Estimated by a model fitted to DFT

- diamond cubic Si (Fd-3m), nearest-neighbour configuration of Pd occupying one Si site and the N_i defect: surrogate HSE06 binding energy at E_F = the conduction band's bottom 1.22 eV
- monoclinic ZrO2, nearest-neighbor pair of a nitrogen interstitial and indium on the zirconium site: estimated HSE06 (remark: shallow levels aren't counted) +1/0 charge-state transition energy above the VBM 2.29 eV
- zinc-blende ZnS (F-43m), complex of an extra, interstitial carbon atom and a nickel interstitial: ML-HSE06 (remark: shallow levels aren't counted) energy of the -1/-2 transition above the valence band top 2.76 eV
- monoclinic HfO2, Ni_i interstitial beside substitutional Si on the O sublattice: surrogate HSE06 binding energy (positive if they attract) (Si_O(-2) + Ni_i(0) → Si_O–Ni_i(-2)) 1.13 eV
- SiC (F-43m), Ta migration by the interstitial mechanism, 3C, charge +5: ML-predicted r2SCAN migration energy 3.23 eV
- La2O3 (P-3m1), C hopping via vacancies, hexagonal, on O's site, paired with a vacancy of O, charge +2: ML-r2SCAN diffusion barrier 0.98 eV
- quartz-type GeO2, Mn on Ge's site next to S on O's site: ML-predicted HSE06 charge-neutral pair binding energy 0.41 eV
- 2H-WSe2, extra, interstitial F atom beside Cu substituting for W: estimated HSE06 (remark: shallow levels aren't counted) transition level below conduction band (-1/-2) 0.75 eV
- θ-Al2O3, Zn-on-Al substitution adjacent to Ga occupying one Al site: ML-predicted HSE06 energy lowering upon pairing, Ga_Al(0) + Zn_Al(+1) → Ga_Al–Zn_Al(+1) -0.02 eV
- zinc-blende AlAs, +2 state of Be_int: estimated HSE06 migration barrier 0.57 eV
- 2H-AlN, vanadium interstitial neighboring Be incorporated on the Al sublattice: ML-hybrid DFT (HSE06) (remark: shallow levels aren't counted) acceptor ionization energy (0/1-) 5.01 eV
- fluorite calcium fluoride, Sn at the Ca position next to a vanadium interstitial defect: surrogate HSE (remark: shallow levels aren't counted) (2−/3−) triple acceptor level above the valence band 9.05 eV
- wurtzite GaN (P63mc), complex of a sulfur atom occupying a nitrogen site and interstitial iron: ML-estimated HSE06 (remark: shallow levels aren't counted) location of ε(+3/+2) above the valence band edge 0.32 eV
- bulk 2H-WS2, interstitial Mn next to interstitial O: estimated HSE06 (remark: shallow levels aren't counted) +2/0 charge-state transition energy above the VBM 0.39 eV
- Hf0.5Zr0.5O2 in hafnia's polar orthorhombic form, with Hf and Zr in alternate (001) planes, one As atom in place of a host Zr atom with one In atom in place of a host Zr atom as its nearest neighbour: ML-HSE06 (remark: shallow levels aren't counted) transition level above valence band (0/-2) 3.58 eV
- bulk 2H-MoS2, Ca_Mo-Cl_S pair: ML-HSE06 (remark: shallow levels aren't counted) transition level above valence band (0/-1) 0.24 eV